None of the values below was calculated or measured; each is a machine-learned estimate of what the named method would yield. Some random noise has been added.

In the ML-estimated r2SCAN description of wurtzite-type ZnO(10-10) covered first with 8.0e14 H atoms per square centimetre and then with Os(0001) (remark: not checked against measurements), the work of separation is 1.07 J/m2.
Going by ML-estimated r2SCAN, the work of separation for an overlayer of Nb(110) on anti-rutile-type Ti2N(111) with F at 3/4 monolayer coverage at the buried interface (remark: not checked against measurements) should be 0.45 J/m².
Entry for TiAl(101) on baddeleyite-type HfO2(111) with 12.3 atoms of S per square nanometre trapped beneath the film (remark: not checked against measurements): ML-estimated r2SCAN relaxed film-substrate work of separation = about 0.1 J/m2.
For TiAl(101)/La2SiO5(-101) (X1 oxyorthosilicate structure) with 3.5 N atoms per square nanometre between film and substrate (remark: not checked against measurements), we find the ML-estimated r2SCAN impurity-modified work of separation to be about 1.0 J/m².
The ML-estimated r2SCAN result for the interfacial work of separation (both surfaces relaxed, impurity retained by the one that binds it more strongly) of Cu(001)/aluminium diboride-type MgB2(10-11) with N at a coverage of 0.77 ML between film and substrate (remark: not checked against measurements) is about 1.0 J/m2.
At the ML-estimated r2SCAN level, the relaxed interfacial work of separation for fluorite-type PbF2(110) coated with Os(0001), with 1/4 ML of S at the boundary (remark: not checked against measurements) is 0.0 J/m2.
Property: work of adhesion (energy per area to part the interface into relaxed surfaces, leaving the impurity where the energy is lower); system: W(110) in contact with NaF(001) (rock salt structure) across an interface containing Al at a dose of 1.1e15 cm^-2 (remark: not checked against measurements); ML-estimated r2SCAN value: about 0.5 J/m2.
Our ML-estimated r2SCAN estimate of the relaxed separation work for the Zn(0001)/Ta2C(01-12) (anti-CdI2 structure) interface after the addition of O impurities at 3.3e14 cm⁻² (remark: not checked against measurements) is 1.53 J/m2.
Result for the Cu3Au(111)/VB(101) (CrB structure) boundary decorated with 5.9e14 C atoms per square centimetre (remark: not checked against measurements), ML-estimated r2SCAN level, separation energy per unit area (after relaxation, impurity kept on the side that minimizes the energy): about 2.33 J/m2.
The ML-estimated r2SCAN+rVV10 relaxed interfacial work of separation for an interface holding 9.5 N atoms per square nanometre between Ba(110) and TiC(110) (rock salt structure) (remark: this method has passed no lab check, and failed one on pairs that react) is about 2.8 J/m².
